Machine-learning estimates, not calculations

ML-predicted r2SCAN+rVV10 run on orthorhombic CrB4(101)/monoclinic ZrSe3(001) (remark: this method failed a lab check: work of separation) finished: work of separation = 0.72 J/m²
ML-predicted r2SCAN+rVV10 run on cubic Cs(111)/cubic Pt(110) finished: work of separation = 1.74 J/m²
ML-predicted r2SCAN+rVV10 run on rhombohedral CaPdF6(01-12)/cubic LiF(100) finished: work of separation = 0.2 J/m²
ML-predicted r2SCAN+rVV10 run on monoclinic MoO2(100)/cubic ErMg(110) finished: work of separation = 3.41 J/m²
ML-predicted r2SCAN+rVV10 run on orthorhombic ScGe2(021)/orthorhombic RuAs2(010) (remark: this method failed a lab check: work of separation) finished: work of separation = 1.76 J/m²
ML-predicted r2SCAN+rVV10 run on F-43m BeS(110) on Fm-3m Xe(110) finished: work of separation = 0.14 J/m²
ML-predicted r2SCAN+rVV10 run on P-3m1 Sm2O2Se(01-11) on P4/nmm SrTiN2(001) finished: work of separation = 0.81 J/m²
ML-predicted r2SCAN+rVV10 run on monoclinic TiS3(001)/HfO2(010) (Pbca) finished: work of separation = 0.31 J/m²
ML-predicted r2SCAN+rVV10 run on cubic Li3Sb(111)/orthorhombic YCuS2(001) finished: work of separation = 0.77 J/m²
ML-predicted r2SCAN+rVV10 run on P4/mmm TiAl(110) on Pm-3m ScRh3(100) finished: work of separation = 6.48 J/m²
ML-predicted r2SCAN+rVV10 run on cubic HfRu(110)/orthorhombic ZnCl2(010) (remark: this method failed a lab check: work of separation) finished: work of separation = 1.63 J/m²
ML-predicted r2SCAN+rVV10 run on cubic Mg2GeO4(111)/cubic ZnSe(110) finished: work of separation = 1.28 J/m²
ML-predicted r2SCAN+rVV10 run on cubic Y2Ti2O7(110)/cubic ZnAl2S4(110) finished: work of separation = 0.78 J/m²
ML-predicted r2SCAN+rVV10 run on orthorhombic HfSi(001)/hexagonal Cr2AlC(0001) finished: work of separation = 3.93 J/m²
ML-predicted r2SCAN+rVV10 run on P6/mmm NbAu2(10-10) on P4/mbm Hf3Ge2(110) finished: work of separation = 4.32 J/m²
ML-predicted r2SCAN+rVV10 run on I4/mcm Ta5Si3(110) on P63/mmc Ti(0001) finished: work of separation = 5.07 J/m²